According to ML-DFT-r2SCAN, the V_K⁰ defect in KCuCdTe2 in Pnma, #62 (K-rich chemical potentials) has a formation energy of 2.27 eV.

At the ML-DFT-r2SCAN level, amorphous Al71La16N13 oxynitride with 23% N (remark: a learned potential made the glass) shows a static relative permittivity εr of 13.0.

At the ML-DFT-HSE06 level, FePt3O6 in Pmn21, #31 shows a static dielectric constant κ of 14.3.

According to ML-r2SCAN+U, a FePO4(021) slab in Cmmm, #65 (from the bulk band edges) has a valence band maximum below the vacuum level of 7.98 eV.

According to ML-r2SCAN+rVV10, Rb2FeBi2Te5S2 in C2/c, #15 has an electron band mass of 1.34 mₑ.

According to ML-r2SCAN with HSE06 band edges, the Sn_Sb defect in LaPtSb in F-43m, #216 (remark: further charges may be stable) has an ε(0/1-) − Ev of 0.00 eV.

According to ML-DFT-r2SCAN, La2MgSiO6 in P21/c, #14 has a modulus of rigidity of 98 GPa.

According to ML-DFT-HSE06, AlIn7Ni4Te2Se14 in Fd-3m, #227 has a predicted energy band gap of 0.86 eV.

According to ML-r2SCAN+rVV10, P4/nmm SrTiN2(001)/Fm-3m HfN(100) (remark: this method failed a lab check) has a work of separation (WoS) of 1.40 J m⁻².

At the ML-DFT-r2SCAN level, MnCoCuZn in I-4m2, #119 shows a Drude plasma frequency of 5.23 eV.

According to ML-DFT-r2SCAN, amorphous Ge10S49Se41 (remark: a learned potential made the glass) has a static relative permittivity εr of 6.03.

At the ML-DFT-r2SCAN level, Mo and Si on each other's sites in MoTc2Si in P42/mmc (charge: 0) shows an antisite pair formation energy (nearby sites) of 1.00 eV.

According to ML-RPBE, a LaNi4Cu(10-10) slab in P-6m2, #187 has an energy of adsorption of OH (GGA-RPBE) of -1.43 eV.

According to ML-RPBE, a U2Co21S6(111) slab in Fm-3m, #225 has a DFT-RPBE adsorption energy E_ads of H of -0.51 eV.

At the ML-r2SCAN+rVV10 level, BaCd2Sb2 in P-3m1, #164 (remark: without LO-TO splitting) shows a highest Γ-point phonon frequency of 140 cm⁻¹.

According to ML-DFT-r2SCAN, La10MnFe3Sb4 in R32 has a predicted energy band gap of 0.00 eV.

According to ML-r2SCAN+rVV10 with HSE06 band edges, the P21/c Pb2O3(10-2)/P63/mmc MnTe(10-10) heterojunction has a VBM of Pb2O3 relative to MnTe of -1.65 eV.

At the ML-r2SCAN+rVV10 level, the NiSi2(111)/1L-ZrS2 junction shows a rigid work of separation of 0.72 J m⁻².

According to ML-DFT-r2SCAN, a single silver impurity atom in beta-W has a solution enthalpy referenced to the pure solute element of 2.36 eV.

According to ML-DFT-r2SCAN, a-HfO2 covered by PdSi3 (remark: a learned potential made the glass) has an unrelaxed work of adhesion of 2.03 J m⁻².

At the ML-r2SCAN with HSE06's shift level, amorphous K43Si25B17Al15 oxide (remark: a learned potential made the glass; this method failed a lab check) shows a predicted optical band gap Eg from the Tauc plot of 5.70 eV.

At the ML-DFT-r2SCAN level, Tl3BaCd2F9 in Pc shows an electron band mass of 0.90 mₑ.

According to ML-DFT-r2SCAN, the (100) surface of RbTlGa2F8 in I-4 (from the bulk band edges) has a valence band maximum below the vacuum level of 8.08 eV.

According to an ML model of a dielectric-dependent hybrid+SOC, BaSnO3/Ba0.5Sr0.5Hf0.75Sn0.25O3, (001) orientation, at the in-plane lattice constant of Sr0.5Pb0.5SnO3 (remark: this method failed a lab check) has a VBM of BaSnO3 relative to Ba0.5Sr0.5Hf0.75Sn0.25O3 of -0.05 eV.